In place of calculations or measurements, all entries below give a machine-learned model's estimate of what the named method would yield. Some random noise has been added.

What does ML-HSE06 hybrid DFT give for the E_bind for neutral defects (> 0 is attractive) of Sc on Si's site next to interstitial Mo in diamond cubic Si (Fd-3m)? 1.8 eV.
For vanadium at an interstitial site attached to a vacant site bordered by three Sn in substitutional positions in Si (remark: all defects neutral), we find the ML-HSE06 hybrid DFT binding energy of the added interstitial to be 1.8 eV.
This section concerns Sc on Si's site next to interstitial F in diamond cubic Si (Fd-3m), whose pairing energy for neutral pair from neutral constituents (isolated defects minus complex) in ML-HSE06 hybrid DFT is 2.3 eV.
If ML-HSE06 hybrid DFT is used for Cl on Si's site next to Y on Si's site in diamond cubic Si (Fd-3m), the resulting complex binding energy (energy released on pairing) for neutral defects is 3.4 eV.
System: an In–Ta defect pair (In_Si–Taᵢ) in zinc-blende Si₀.₅Ge₀.₅ (atomically ordered alloy); functional: ML-HSE06 hybrid DFT; binding energy (positive if they attract) (between neutral defects): 1.66 eV.
Entry for a single cobalt interstitial added to the MgV cluster in Si (remark: all defects neutral): ML-HSE06 hybrid DFT incremental interstitial binding energy = 2.7 eV.
The ML-HSE06 hybrid DFT functional places the total binding energy (neutral cluster relative to all its separate neutral parts, positive if bound) for the vacancy-centred In3SeV cluster in diamond cubic elemental silicon (Fd-3m) at 7.3 eV.
ML-HSE06 hybrid DFT puts the binding energy (positive if they attract) (between neutral defects) for the Zr_i–Pt_i center in Ge at 1.0 eV.
With ML-HSE06 hybrid DFT, the stepwise interstitial binding energy for Si (elemental silicon) containing an interstitial nitrogen atom attached to a cluster of one B substituted next to a vacancy (remark: all defects neutral) is 4.18 eV.
Next is the Sn2V complex in diamond-cubic Ge (Fd$\bar{3}$m, #227) with the S_i defect attached, where ML-HSE06 hybrid DFT puts the trapping energy (energy released when the neutral cluster binds one more neutral interstitial) at about 3.21 eV.
Estimated total cluster binding energy for a vacant site bordered by one In and two Al in substitutional positions in Si (remark: all defects neutral) (ML-HSE06 hybrid DFT): about 4.19 eV.
For substitutional nickel on the germanium site adjacent to an iron interstitial (Ni_Ge–Fe_i) in zinc-blende SiGe (F-43m, alloy with ordered site occupancy), we find the ML-HSE06 hybrid DFT E_bind for neutral defects (isolated defects minus complex) to be 1.77 eV.
Estimated E_bind (energy cost of separating the pair) for neutral defects for a substitutional platinum dopant adjacent to lithium at an interstitial site in Ge (ML-HSE06 hybrid DFT): about 1.5 eV.
We consider a vacant site bordered by one C in substitutional positions in Si after capturing an interstitial copper atom (remark: all defects neutral), for which the ML-HSE06 hybrid DFT incremental interstitial binding energy is 4.5 eV.
Result for interstitial aluminum attached to a single As2V defect in Si, ML-HSE06 hybrid DFT level, trapping energy (energy released when the neutral cluster binds one more neutral interstitial): 5.4 eV.
Checked the ML-HSE06 hybrid DFT binding energy of the complex (neutral defects, energy released on pairing) for a nearest-neighbor Zn_{i}–Y_{Ge} pair in Ge and got about 2.7 eV.
